Rough figures, taken from calculations and perturbed at random.

In the case of a defect pair of Cd at the Ga position and interstitial F in wurtzite GaN (remark: Cd_Ga–F_i can rearrange into a lower defect; F_i can rearrange into a lower defect), the binding energy (energy cost of separating the pair) for Cd<sub>Ga</sub>′ + F<sub>i</sub><sup>×</sup> → (Cd<sub>Ga</sub>–F<sub>i</sub>)′ from approximate HSE06 is about 0.51 eV.
Our approximate HSE06 estimate of the binding energy (energy cost of separating the pair) for E<sub>F</sub> at the CBM for a defect pair of C at the As position and Zn at the Ga position in CuAu-I ordered InGaAs<sub>2</sub> (chemically ordered alloy) is about -0.67 eV.
For a defect pair of C at the N position and Y at the Al position in wurtzite AlN (P6<sub>3</sub>mc, no. 186), the binding energy (energy cost of separating the pair) for C<sub>N</sub>′ + Y<sub>Al</sub><sup>×</sup> → (C<sub>N</sub>–Y<sub>Al</sub>)′ expected from approximate r2SCAN is -0.1 eV.
Approximate HSE06 puts the binding energy (energy cost of separating the pair) for N<sub>Si</sub>′ + H<sub>i</sub><sup>•</sup> → (N<sub>Si</sub>–H<sub>i</sub>)<sup>×</sup> for N on Si's site next to interstitial H in diamond cubic Si (Fd-3m) at 2.11 eV.
The short answer is that the approximate r2SCAN binding energy (energy cost of separating the pair) for N<sub>O</sub><sup>•••</sup> + Sr<sub>Hf</sub><sup>×</sup> → (N<sub>O</sub>–Sr<sub>Hf</sub>)<sup>•••</sup> for a defect pair of N at the O position and Sr at the Hf position in monoclinic HfZrO<sub>4</sub> (Pc, no. 7, chemically ordered alloy) (remark: the host may rearrange around N_O–Sr_Hf(+3)) is 2.20 eV.
Turning to a defect pair of La at the Zr position and Y at the Hf position in monoclinic HfZrO<sub>4</sub> (Pc, no. 7, chemically ordered alloy) (remark: the host may rearrange around La_Zr–Y_Hf(+2); the host may rearrange around La_Zr(+1); the host may rearrange around Y_Hf(+1)), the approximate HSE06 binding energy (energy cost of separating the pair) for La<sub>Zr</sub><sup>•</sup> + Y<sub>Hf</sub><sup>•</sup> → (La<sub>Zr</sub>–Y<sub>Hf</sub>)<sup>••</sup> amounts to about 0.37 eV.
For a defect pair of Al at a substitutional site and interstitial H in diamond-cubic Ge, approximate HSE06 gives the binding energy (energy cost of separating the pair) for Al<sub>Ge</sub>′ + H<sub>i</sub><sup>•</sup> → (Al<sub>Ge</sub>–H<sub>i</sub>)<sup>×</sup> as 0.9 eV.
Method: approximate HSE06; property: binding energy (energy cost of separating the pair) for E<sub>F</sub> at the VBM; structure: a defect pair of Li at the Zn position and Na at the Zn position in B4 ZnO (remark: a level of Li_Zn(0) may be missing; Li_Zn probably holds its hole too weakly here; a level of Na_Zn may be missing); value: about 0.30 eV.
This section concerns P on C's site next to Si on C's site in 4H-SiC (P63mc), whose binding energy (energy cost of separating the pair) for E<sub>F</sub> at the VBM in approximate HSE06 is -0.15 eV.
